Estimates for ideal, clean interfaces

formula & theory & remark & ideal work of separation [J/m^2] \\
\hline
ZrB2 (10-11) deposited on α-W (100) & surrogate r²SCAN+rVV10 & - & 4.82 \\
Os (0001) deposited on IrSi (011) & surrogate r²SCAN+rVV10 & - & 4.1 \\
TbAs (100) deposited on SrSnO3 (010) & surrogate r²SCAN+rVV10 & this method failed a lab check: work of separation & 2.39 \\
Im-3m Fe(110) on I4/mcm TiSb2(110) & surrogate r²SCAN+rVV10 & - & 3.23 \\
V2O5 (001) deposited on InN (0001)A & surrogate r²SCAN+rVV10 & - & 1.42 \\
P4/nmm ZrSiS(001) on Fm-3m YH2(110) & surrogate r²SCAN+rVV10 & - & 1.62 \\
Ir (111) deposited on MoP (10-11) & surrogate r²SCAN+rVV10 & - & 4.57 \\
Ce(111) on Sn-ended Ti2SnC(0001) (211 MAX structure) & surrogate r²SCAN+rVV10 & this method has passed no lab check, and failed one on pairs that react & 2.82 \\
fcc Co (100) deposited on Ti3InN (111) & surrogate r²SCAN+rVV10 & - & 4.65 \\
FeSn (20-21) deposited on Ca2Ge (001) & surrogate r²SCAN+rVV10 & this method failed a lab check: work of separation & 1.4 \\
NdPt2 (100) deposited on LaMg (110) & surrogate r²SCAN+rVV10 & - & 2.71 \\
P6222 NbGe2(10-10) on Pnma LaAsTe(001) & surrogate r²SCAN+rVV10 & this method failed a lab check: work of separation & 1.36 \\
TiN (100) deposited on PbZrO3 (011) & surrogate r²SCAN+rVV10 & this method failed a lab check: work of separation & 1 \\
Pt3Sn (111)/fluorite-structured CoSi2 (111) & surrogate r²SCAN+rVV10 & this method has passed no lab check, and failed one on pairs that react & 3.25 \\
ZnO (10-10) deposited on tetragonal ZrO2 (001) & surrogate r²SCAN+rVV10 & - & 1.4 \\
Cu (111) deposited on Sr2NI (11-20) & surrogate r²SCAN+rVV10 & this method failed a lab check: work of separation & 1.01 \\
P63/mmc Ti2AlC(0001) on Im-3m Mo(111) & surrogate r²SCAN+rVV10 & - & 4.15 \\
P3121 IrGe4(10-11) on Pnnm Ti2Se(010) & surrogate r²SCAN+rVV10 & - & 2.46 \\
YSi (010) deposited on TiTc (111) & surrogate r²SCAN+rVV10 & - & 3.25 \\
ErMg (100) deposited on Si3Ge (110) [diamond structure (100)] & surrogate r²SCAN+rVV10 & this method failed a lab check: work of separation & 3.46 \\
LaCu2 (10-10) deposited on K (110) & surrogate r²SCAN+rVV10 & - & 0.97 \\
P63/mmc Mg(10-10) on P63/mmc Er(0001) & surrogate r²SCAN+rVV10 & - & 1.94 \\
MoSi2 (001) deposited on ZnF2 (110) & surrogate r²SCAN+rVV10 & this method failed a lab check: work of separation & 1.57 \\
SrSnO3 (001) deposited on YPtSb (110) & surrogate r²SCAN+rVV10 & - & 2.01 \\